# ML estimates (not simulated directly)

When Cmcm CsCuO(110) on F-43m ScNiSb(110) is calculated with ML-r²SCAN+rVV10 with HSE06 band edges, the valence band offset (CsCuO relative to ScNiSb) is -1.07 eV.